Estimates for ideal, clean interfaces

crystal & method & remark & ideal work of separation [J/m²] \\
\hline
film of Pnma ZrPtGe(001) on Fd$\bar{3}$m TiW(111) [bcc (111)] & estimated r²SCAN+rVV10 & - & 4.66 \\
R-3c LaCuO3(11-20) on F-43m AlSb(110) & estimated r²SCAN+rVV10 & this method failed a lab check: work of separation & 2.16 \\